Estimates, from a fitted model

# ML-estimated Young modulus [GPa]; ML-estimated highest phonon frequency [meV]; ML-estimated bulk modulus [GPa]; ML-estimated formation enthalpy [eV/atom]; ML-estimated coefficient of thermal conductivity [W/(m K)]
V<sub>2</sub>Zr<sub>2</sub>PC<sub>3</sub> | 352, 84.3, 214, -0.91, 15
Dy2Ge2Mn | 140, 30.8, 89, -0.79, 2.1
Mn<sub>3</sub>Al<sub>1.078</sub>Zn<sub>0.022</sub>C<sub>1.8</sub> | 231, 82.7, 144, -0.20, 13
SrAl1.94Co0.06Ge2 (space group P-3m1) | 90, 44.0, 61, -0.45, 4.4
PdMo<sub>2</sub> | 244, 34.1, 245, -0.03, 39
Ba<sub>1.8</sub>Sr<sub>0.2</sub>FeN<sub>2</sub> | 60, 85.8, 55, -0.69, 1.7
Re<sub>0.41</sub>Fe<sub>0.59</sub> | 333, 34.8, 265, 0.01, 18
Ta<sub>0.459</sub>Si<sub>0.081</sub>Fe<sub>0.37</sub>Al<sub>0.09</sub> | 281, 55.2, 225, -0.33, 6.7
Ti<sub>0.7</sub>Sc<sub>0.3</sub>N<sub>0.97</sub> | 447, 76.0, 267, -1.92, 41
Ge<sub>2</sub>BS | 87, 95.2, 44.3, -0.28, 24
Ru<sub>7</sub>Fe<sub>6</sub> | 339, 31.4, 245, 0.05, 47
V<sub>2</sub>Gd | 66, 32.0, 79, 0.02, 11
AuNi<sub>4</sub>Dy | 183, 38.0, 160, -0.38, 23
Ba<sub>0.92</sub>Na<sub>1.41</sub>Sb<sub>10.59</sub>Ru<sub>4</sub> | 107, 31.6, 83, -0.36, 1.8
NbB<sub>0.9158</sub>Si<sub>0.0482</sub> | 469, 84.5, 262, -0.81, 59
MoSe<sub>3</sub> | 53, 44.7, 35.5, -0.49, 5.0
In<sub>2</sub>CrCa<sub>3</sub>F<sub>8</sub> | 69, 65.0, 62, -3.19, 1.6
InFe3N | 243, 72.1, 179, -0.08, 7.5
Nd<sub>0.5</sub>Ce<sub>0.5</sub> (space group No. 194) | 40.1, 16.6, 28.2, -0.07, 9
Re<sub>0.8</sub>Ta<sub>0.2</sub> | 342, 22.9, 330, -0.08, 23
Ba<sub>0.08</sub>Sr<sub>0.92</sub>O | 134, 41.0, 90, -3.04, 3.8
Fe<sub>3.4</sub>Ge<sub>0.6</sub>S<sub>0.86</sub> | 145, 47.7, 129, -0.23, 5.5
Mo<sub>5</sub>GeB<sub>2</sub> | 361, 68.6, 272, -0.36, 22
LaRuSi<sub>0.9</sub>P<sub>2.1</sub> | 145, 59.4, 102, -1.04, 4.4